# Approximate values from a learned model for possibly hypothetical materials (not first-principles results)

When a crystalline Ni₃Ru gate electrode on amorphous HfO₂, interfacial oxygen 4.5 nm⁻² is calculated with ML-r2SCAN meta-GGA (remark: a learned potential made the glass; this method failed a lab check), the metal gate effective work function is 5.28 eV.
We ran ML-r2SCAN meta-GGA on a crystalline Ru₃Pt gate electrode on amorphous ZrO₂ (remark: a learned potential made the glass; this method failed a lab check) and found that its metal gate effective work function is 4.75 eV.